| Formula | Symmetry | Method | Result |
|---|---|---|---|
| Ag$_{8}$Ga$_{7}$TlSr$_{8}$F$_{48}$ | P-31c | ML-r²SCAN | hole effective mass m$_{p}$* 34 m₀ |
| Mg2BiTaO6 | P21/m | ML-r2SCAN+U | hole effective mass m$_{p}$* 1.67 m₀ |
| LiK$_{2}$CsS$_{4}$ | Cmcm | ML-r2SCAN+rVV10 | hole effective mass m$_{p}$* 2.18 m₀ |
| Ag2BeGeTe4 | I-4 | ML-r2SCAN+rVV10 | hole effective mass m$_{p}$* 0.40 m₀ |
| MoSrF$_{7}$ | P2$_{1}$ | ML-r2SCAN+U | hole effective mass m$_{p}$* 26.0 m₀ |
| PaHBr$_{6}$ | P-1 | ML-r2SCAN+rVV10 | hole effective mass m$_{p}$* 2.99 m₀ |
| ReDy$_{2}$O$_{5}$ | P4/n | ML-r²SCAN | hole effective mass m$_{p}$* 3.3 m₀ |
| AuNbAs$_{2}$O$_{8}$ | C2/m | ML-r²SCAN | hole effective mass m$_{p}$* 11.8 m₀ |
| YNa$_{2}$CsCl$_{6}$ | P2$_{1}$ | ML-r2SCAN+rVV10 | hole effective mass m$_{p}$* 9.6 m₀ |
| LiAuH3 | P-1 | ML-r2SCAN+rVV10 | hole effective mass m$_{p}$* 0.49 m₀ |
| ZnLuKS$_{3}$ | Cmcm | ML-r²SCAN | hole effective mass m$_{p}$* 0.87 m₀ |
| PbRhTiCl6 | P312 | ML-r2SCAN+U+rVV10 | hole effective mass m$_{p}$* 4.4 m₀ |
| HfLa$_{2}$N$_{2}$S$_{2}$ | I4/mmm | ML-r²SCAN | hole effective mass m$_{p}$* 0.48 m₀ |
| K$_{2}$TeClF$_{5}$ | P2$_{1}$/c | ML-r²SCAN | hole effective mass m$_{p}$* 15.5 m₀ |
| Mg(TiO$_{3}$)$_{2}$·6H$_{2}$O | P2$_{1}$/c | ML-r2SCAN+rVV10 | hole effective mass m$_{p}$* 10.9 m₀ |
| BiCdSe2Cl | C2/m | ML-r2SCAN+rVV10 | hole effective mass m$_{p}$* 0.99 m₀ |
| Zn$_{3}$AsTe$_{2}$ | P1 | ML-r2SCAN+rVV10 | hole effective mass m$_{p}$* 0.54 m₀ |
| UIn$_{2}$As$_{2}$N$_{2}$ | C2/m | ML-r²SCAN | hole effective mass m$_{p}$* 0.72 m₀ |
| Th$_{3}$CeSr$_{4}$P$_{8}$ | C2/m | ML-r2SCAN+rVV10 | hole effective mass m$_{p}$* 0.90 m₀ |
| C$_{13}$H$_{15}$NO$_{3}$ | P2$_{1}$ | ML-r2SCAN+rVV10 | hole effective mass m$_{p}$* 10.2 m₀ |
| Y$_{4}$Na$_{5}$Si$_{4}$O$_{16}$F | C2/m | ML-r²SCAN | hole effective mass m$_{p}$* 7.1 m₀ |
| Sc3TlWSeS6 | P21/c | ML-r²SCAN | hole effective mass m$_{p}$* 1.41 m₀ |
| Rb3TlOs2O8 | P-3m1 | ML-r²SCAN | hole effective mass m$_{p}$* 17.4 m₀ |
| NiSrCl$_{2}$O$_{10}$ | P2$_{1}$/c | ML-r2SCAN+rVV10, averaged at 300 K | mean hole effective mass m$_{h}$* 11.9 m₀ |
| Ge$_{14}$H$_{19}$I$_{2}$O$_{2}$ | Cc | ML-r2SCAN+rVV10 | hole effective mass m$_{p}$* 4.7 m₀ |
| AgBr$_{2}$F$_{11}$ | Ima2 | ML-r²SCAN | hole effective mass m$_{p}$* 6.8 m₀ |
| BaRbAs | F-43m | ML-r²SCAN | hole effective mass m$_{p}$* 2.13 m₀ |
| Ge$_{7}$H$_{8}$O$_{4}$ | P2$_{1}$/c | ML-r2SCAN+rVV10 | hole effective mass m$_{p}$* 1.96 m₀ |
| MnMgCsSbO$_{6}$ | P-1 | ML-r²SCAN | hole effective mass m$_{p}$* 8.4 m₀ |
| Na$_{2}$Te$_{2}$O$_{5}$ | C2/c | ML-r²SCAN | hole effective mass m$_{p}$* 1.96 m₀ |
| AgBa$_{2}$As | R-3m | ML-r2SCAN+rVV10 | hole effective mass m$_{p}$* 1.91 m₀ |
| Ca$_{2}$Li$_{14}$O$_{9}$ | Pmmn | ML-r²SCAN | hole effective mass m$_{p}$* 3.03 m₀ |